Estimated by a model fitted to DFT

fcc Cu(111) with an orthorhombic TiSi(001) overlayer was studied in ML-predicted r2SCAN+rVV10, where its interfacial work of separation equals 2.88 J m-2. Within ML-predicted r2SCAN+rVV10, Fm-3m VN(100) on I-42d AgInSe2(110) (remark: this method failed a lab check: work of separation) is found to have an interfacial work of separation of 0.78 J m-2.